## CaRuO4 (I41/amd)
ML-r2SCAN and HSE06 results
low-frequency dielectric constant: 10.6

## bismuth tungsten oxide (Bi₂WO₆) (P2₁2₁2₁, No. 19)
ML-DFT-r2SCAN results
low-frequency dielectric constant: 44.0

## mercury niobium oxide (HgNb₂O₆) (Im3̄m, No. 229)
ML-DFT-r2SCAN results
low-frequency dielectric constant: 204

## As₂F₇HfPr₃ (R3m, No. 160)
ML-DFT-r2SCAN results
low-frequency dielectric constant: 29.6

## H₄O₅RbSb (P1̄, No. 2)
ML-DFT-r2SCAN results
low-frequency dielectric constant: 6.14

## C4H2O3Cl2 (P-1)
ML-r2SCAN and r2SCAN+rVV10 results
low-frequency dielectric constant: 4.09

## silver gold iridium sulfide (Ag₂AuIrS₄) (Pmma, No. 51)
ML-DFT-r2SCAN results
low-frequency dielectric constant: 12.1

## lithium lanthanum oxide (Li₃LaO₃) (P4₂/mnm, No. 136)
ML-DFT-r2SCAN results
low-frequency dielectric constant: 17.6

## LaO₉P₃ (I2₁2₁2₁, No. 24)
ML-DFT-r2SCAN results
low-frequency dielectric constant: 7.0

## rubidium tantalum oxide (Rb₇TaO₆) (R3, No. 146)
ML-r2SCANh results
low-frequency dielectric constant: 8.4

## barium yttrium fluoride (BaY₂F₈) (I4₁/a, No. 88)
ML-DFT-r2SCAN results
low-frequency dielectric constant: 9.3

## O₃SeTe₈ (P3₁, No. 144)
ML-r2SCAN and r2SCAN+rVV10 results
low-frequency dielectric constant: 49.3

## Ca₂MnO₉SiV₂Zn (P2₁/m, No. 11)
ML-r2SCAN+U results
low-frequency dielectric constant: 15.3

## O₅SeTi (C2/c, No. 15)
ML-DFT-r2SCAN results
low-frequency dielectric constant: 21.4

## sodium magnesium indium sulfide (NaMg₆InS₈) (Fm3̄m, No. 225)
ML-DFT-r2SCAN results
low-frequency dielectric constant: 15.5

## CsKPa2P4O16 (P-3)
ML-PBE0 results
low-frequency dielectric constant: 8.4

## Cl₅K₂Sb (P2₁/c, No. 14)
ML-r2SCAN and r2SCAN+rVV10 results
low-frequency dielectric constant: 8.2

## Ce4NS3Cl3 (Cmc21)
ML-r2SCAN and r2SCAN+rVV10 results
low-frequency dielectric constant: 16.3

## C2H14F2Mn2N2O10S2 (P-1)
ML-r2SCAN+U+rVV10 and HSE06 results
low-frequency dielectric constant: 5.44

## Tm2TeO6 (Pmn21)
ML-r2SCAN+U and HSE06 results
low-frequency dielectric constant: 12.4

## rubidium lanthanum sulfide (RbLaS₂) (R3̄m, No. 166)
ML-r2SCAN and r2SCAN+rVV10 results
low-frequency dielectric constant: 11.5

## As₂Ca₃S₁₈Sb₄Si₃ (Cm, No. 8)
ML-r2SCAN and r2SCAN+rVV10 results
low-frequency dielectric constant: 20.6

## Rb6Mn3SeO2F12 (P21)
ML-PBEsol+U results
low-frequency dielectric constant: 8.1

## LiBaAlTe3 (Cmcm)
ML-r2SCAN and r2SCAN+rVV10 results
low-frequency dielectric constant: 13.8

## Ba-Ca-Sn compound BaCaSn (Pnma, No. 62)
ML-DFT-r2SCAN results
low-frequency dielectric constant: 26.0

## AgMgVSe4 (Pnma)
ML-DFT-r2SCAN results
low-frequency dielectric constant: 13.8

## gadolinium scandium oxide (Gd₃ScO₆) (Cmc2₁, No. 36)
ML-r2SCAN and HSE06 results
low-frequency dielectric constant: 16.3

## InPa3N6 (Cmc21)
ML-DFT-r2SCAN results
low-frequency dielectric constant: 35.7

## gadolinium tantalum oxide (GdTaO₄) (P4̄2₁m, No. 113)
ML-DFT-r2SCAN results
low-frequency dielectric constant: 36.0

## KLaO₄Si (Pnma, No. 62)
ML-r2SCANh results
low-frequency dielectric constant: 11.1

## As₂Ca₃O₈ (Ccce, No. 68)
ML-DFT-r2SCAN results
low-frequency dielectric constant: 11.8

## strontium calcium fluoride (SrCaF₄) (Cmc2₁, No. 36)
ML-r2SCAN+rVV10 results
low-frequency dielectric constant: 8.9